Within ML-r2SCAN+rVV10 shifted to the HSE06 gap, Cl3Rb2Tl (Immm) is found to have a refractive index n_c at 589 nm of 1.8.
Within ML-r2SCAN+U and PBEsol+U, Mg4NiO5 (Pnma) is found to have an α_e of 11 Å³ per formula unit.
SrNiGe3 (I4mm) was studied in ML-r2SCAN, where its cohesive energy per atom equals 4.1 eV per atom.
Sb3Sn3Ti10 (P-62m) was studied in ML-r2SCAN, where its cohesive energy with SOC equals 4.4 eV per atom.
Within ML-r2SCAN, P2Rh3Y3Zn (Amm2) is found to have a Debye temperature of 377 K.
Ca5Ga (P4/mmm) was studied in ML-r2SCAN, where its interband contribution to ε_2 at 0.5 eV equals 68.
PbSi2 (I4/mcm) was studied in ML-r2SCAN, where its elastic tensor component C66 equals 33 GPa.
Within ML-r2SCAN, Al2CoNSc2Zn2 (C2/m) is found to have a minimum principal-axis bare plasma energy ħω_p,min of 2.2 eV.
Within ML-r2SCAN+rVV10, Cu2AlBS4 (I-4) is found to have a VB1–VB2 splitting of 0.09 eV.
Within ML-r2SCAN shifted to the HSE06 gap, AlGa3Sc2Sr3Te12 (P4/nbm) is found to have a limiting efficiency of a 0.5-micrometre-thick solar cell based on the direct absorption spectrum of 22 %.
Within ML-r2SCAN, BLaO8V2 (I-4m2) is found to have a largest electromechanical coupling k_t² of 0.3 %.
Within ML-r2SCAN+rVV10, F4N2NiO2 (P21/c) is found to have a VB1–VB2 splitting of 0.00 eV.
AsCdF5 (C2/c) was studied in ML-r2SCAN, where its elastic tensor component C66 equals 6 GPa.
BaFeIn (Amm2) was studied in ML-r2SCAN, where its energy advantage of parallel spin alignment over the best alternative arrangement equals -16 meV per magnetic atom.
O8Pd3Zn2 (C2/m) was studied in ML-r2SCAN, where its CB1–CB2 separation equals 0.3 eV.
S2Sc4Zr (I41/amd) was studied in ML-r2SCAN+rVV10, where its Young's modulus equals 119 GPa.